Calculated results with some random noise added

approximate HSE06 run on SiC [F-43m], vacancy-mediated tin diffusion, 3C, on Si's site, paired with a vacancy of Si, charge -1, unpaired electrons: 1 (remark: The final single points moved r2SCAN's barrier by -0.13 eV, so it depends on the k-points, or on which electronic state a run finds; At the lowest form or the saddle a carrier is only weakly bound, and spreads over much of the supercell) finished: migration energy (in all three dimensions) = 4.27 eV
approximate r2SCAN run on ZnO, Cd_Zn bound to a nearest-neighbour Zn vacancy, q = -2, wurtzite finished: diffusion barrier (in all three dimensions) = 1.39 eV